Estimated by a model fitted to DFT

Calculations on the Ge_Zr-Si_Zr pair in Hf0.5Zr0.5O2 in hafnia's polar orthorhombic form, with Hf and Zr in alternate (001) planes with surrogate HSE06 (remark: shallow levels aren't counted) yield a depth of the +1/0 level below the CBM of 4.61 eV.
With ML-HSE06, we obtain for the B_Si-Cd_C pair in 4H-SiC (remark: shallow levels aren't counted) a ε(+1/0) above the valence band maximum of 0.94 eV.
Calculations on a complex of an extra Na atom between lattice sites and one W atom in place of a host Zr atom at nearest-neighbour separation in monoclinic ZrO2 (P21/c) with surrogate HSE06 yield a binding energy (positive if they attract) (W_Zr(+1) + Na_i(+1) → W_Zr–Na_i(+2)) of 0 eV.
With ML-estimated HSE06, we obtain for the C_O-K_i pair in sapphire (Al2O3) a binding energy associated with C_O(+4) + K_i(+1) → C_O–K_i(+5) of -0.88 eV.
Calculations on Ga at a site normally held by Te paired with a single Mo atom replacing Cd at nearest-neighbour distance in cubic CdTe with ML-estimated HSE06 yield an equilibrium binding energy at the conduction band's bottom of 0.43 eV.
Calculations on arsenic at a nitrogen site next to tungsten at a gallium site in wurtzite GaN with ML-predicted HSE06 yield a pair binding energy for a Fermi level at the valence band's top of -0.1 eV.
With ML-estimated r2SCAN, we obtain for La(C) diffusing via V(C) in TaC (Fm-3m) (rock-salt) a migration barrier of 4.24 eV.
With ML-HSE06, we obtain for substitutional tungsten on the hafnium sublattice beside a manganese atom occupying a hafnium site in o-HfO2 (Pca21) a binding energy of the complex formed via Mn_Hf(0) + W_Hf(+2) → Mn_Hf–W_Hf(+2) of 0.19 eV.
With ML-HSE06, we obtain for the 1NN complex of the Au_Si substitutional defect with Cl at an interstitial site in diamond cubic Si (Fd-3m) a binding energy (positive if they attract) (Au_Si(0) + Cl_i(+1) → Au_Si–Cl_i(+1)) of 0.85 eV.
Calculations on a single Cu interstitial next to the S-on-C substitution in C (Fd-3m) with estimated HSE06 yield a stabilization energy of the pair in S_C(+2) + Cu_i(+1) → S_C–Cu_i(+3) of -2.4 eV.
Calculations on I on O's site next to interstitial C in α-quartz SiO2 with estimated HSE06 yield a fixed-charge binding energy (q = +3) of -1.07 eV.
With ML-predicted HSE06, we obtain for a nearest-neighbor pair of a Co atom at an interstitial site and Zr substituting for Y in cubic Y2O3 (Ia-3) (remark: shallow levels aren't counted) a +2/+1 level relative to the VBM of 3.95 eV.
With surrogate HSE06, we obtain for the Se_O-V_O pair in Si2N2O (Cmc21) a binding energy (positive if they attract) (Se_O(0) + v_O(-1) → Se_O–v_O(-1)) of 0.65 eV.
Calculations on a complex of oxygen on the nitrogen site and a Sn_B substitution in h-BN (P63/mmc) with estimated HSE06 yield a binding energy with the Fermi level at the valence band's top of -0.9 eV.
With ML-predicted HSE06, we obtain for the Cl_P-N_i pair in zinc-blende GaP (remark: shallow levels aren't counted) a 0/-1 thermodynamic level below the CBM of 0.26 eV.
Calculations on Pt(Rh) diffusing via V(Rh) in Rh (fcc) with surrogate r2SCAN yield a long-range migration barrier of 1.92 eV.
With ML-predicted HSE06, we obtain for P on interstitial sites [+1] in quartz-type GeO2 a migration barrier of 1.41 eV.
Calculations on a pair made of vanadium in an interstitial position and N incorporated on the O sublattice in anatase titanium dioxide with estimated HSE06 hybrid DFT yield a binding energy for N_O^-1 + vanadium_i^0 ⇌ (N_O-vanadium_i)^-1 (isolated defects minus complex) of 0.33 eV.
Calculations on the Ca_Al-Nb_Al complex in wurtzite AlN with estimated HSE06 yield a binding energy (positive if they attract) (between neutral defects) of 3.57 eV.
With ML-HSE06, we obtain for Sr on the Si sublattice with Na occupying one Hf site as its nearest neighbour in zircon-type HfSiO4 (remark: shallow levels aren't counted) a ε(-4/-5) − E_V of 3.62 eV.
With surrogate HSE06, we obtain for Se substituting for O next to an In vacancy in cubic In2O3 a binding energy evaluated at the conduction band's bottom of 2.2 eV.
Calculations on Ge on Si's site next to Sr on Si's site in β-Si3N4 with ML-predicted HSE06 yield a pair binding energy at total charge -1 of 0.12 eV.
With surrogate HSE06, we obtain for the C_Ga-Ca_Ga complex in zinc-blende GaAs a defect-pair binding energy for C_Ga(+1) + Ca_Ga(-1) → C_Ga–Ca_Ga(0) of 0.75 eV.
With estimated r2SCAN, we obtain for Se-site P with an adjacent Se vacancy carrying total charge 0 in ZnSe (F-43m) (zinc-blende) a migration energy of 1.95 eV.